At the ML model of a dielectric-dependent hybrid + SOC level, β-Al0.5In0.25Ga1.25O3/β-Al1.25In0.25Ga0.5O3 on β-Al0.25In0.25Ga1.5O3(010) (remark: this method failed a lab check) shows a VBM of β-Al0.5In0.25Ga1.25O3 relative to β-Al1.25In0.25Ga0.5O3 of 0.24 eV.
According to an ML model of a dielectric-dependent hybrid + SOC, the silver niobate–PbHf0.5Zr0.5O3 heterointerface grown on KTaO3(001) (remark: this method failed a lab check) has a VBM of AgNbO3 relative to PbHf0.5Zr0.5O3 of 0.01 eV.